| formula | space group | system | functional | remark | result |
|---|---|---|---|---|---|
| ML GeSe/Ag(100) | - | - | ML-r2SCAN+rVV10 with HSE06 band edges | this method failed a lab check | electron barrier 0.73 eV |
| tetragonal O$_8$PdW$_2$ | P4$_3$22, no. 95 | temperature: 300 | ML-r2SCAN+rVV10 | - | mean lattice thermal conductivity with one isotope of each element at 300 K by the Boltzmann equation in r2SCAN 5.0 W/(m K) |
| trigonal Mn$_2$O$_9$Rb$_{14}$ | P$\bar{3}$, no. 147 | $\mathrm{V_{Rb}}$ migration, ion charge: 1, path: the easiest | ML-r2SCAN+U on a learned potential's paths | - | migration barrier 0.52 eV |
| Cu$_3$Au(111)/ZrC(110) (rock salt type) stack | - | - | ML-r2SCAN+rVV10 | this method failed a lab check | work of separation 3.23 J/m² |